Estimates for ideal, clean interfaces

Crystal	Functional	Remark	Result
tungsten monoboride (112) deposited on nickel monoboride (010)	estimated r2SCAN+rVV10	-	ideal work of separation (W_sep) 3.3 J/m^2
Ti3O (0001) deposited on boron suboxide (10-11)	estimated r2SCAN+rVV10	this method failed a lab check: work of separation	ideal work of separation (W_sep) 5.5 J/m^2
I4/mcm Hf2Ge(112) on I4/mmm La2BiO2(103)	estimated r2SCAN+rVV10	-	ideal work of separation (W_sep) 2 J/m^2
P63/mmc Ti3AlC2(0001) on Fd-3m LaRh2(100)	estimated r2SCAN+rVV10	-	ideal work of separation (W_sep) 4 J/m^2
potassium (110) on top of corundum-structured alumina (11−20)	estimated r2SCAN+rVV10	this method failed a lab check: a work of adhesion's change between two substrates	separation work 0.7 J/m^2
vanadium dihydride (111) deposited on AlB2-type yttrium disilicide (11-20)	estimated r2SCAN+rVV10	-	ideal work of separation (W_sep) 1.6 J/m^2
P63/mmc MnAs(10-10) on I41/amd Mo2N(001)	estimated r2SCAN+rVV10	-	ideal work of separation (W_sep) 2 J/m^2
Pm-3m Pd3Sn(111) on P213 RuSi(100)	estimated r2SCAN+rVV10	this method failed a lab check: work of separation	ideal work of separation (W_sep) 3.1 J/m^2
R-3m CuAlO2(01-12) on Pm-3m CsCl(110)	estimated r2SCAN+rVV10	-	ideal work of separation (W_sep) 0.6 J/m^2
Pm-3m HoHg(100) on Pm-3n Nb3Sn(100)	estimated r2SCAN+rVV10	-	ideal work of separation (W_sep) 3.2 J/m^2
F-43m GaN(110) on Fm-3m PbTe(110)	estimated r2SCAN+rVV10	-	ideal work of separation (W_sep) 1 J/m^2
monoclinic HZO (001) [ferroelectric hafnia (100)] deposited on lead fluoride (111)	estimated r2SCAN+rVV10	-	ideal work of separation (W_sep) 1.6 J/m^2
Pt3Si (11-1) deposited on B13C2 (0001)	estimated r2SCAN+rVV10	-	ideal work of separation (W_sep) 4.4 J/m^2
CuScS2 (11-20) deposited on calcium bromide (010)	estimated r2SCAN+rVV10	-	ideal work of separation (W_sep) 0.6 J/m^2
calcium (100) deposited on actinium (110)	estimated r2SCAN+rVV10	-	ideal work of separation (W_sep) 1.1 J/m^2
SrNiF6 (11-20) deposited on MgO2H2 (0001)	estimated r2SCAN+rVV10	-	ideal work of separation (W_sep) 0.7 J/m^2